Estimated by a model fitted to DFT

Pnma SrCaSn(100) on P4/nmm Ba2OTe(001) was studied in ML-estimated r²SCAN+rVV10, where its work of separation per unit area equals 0.72 J/m^2.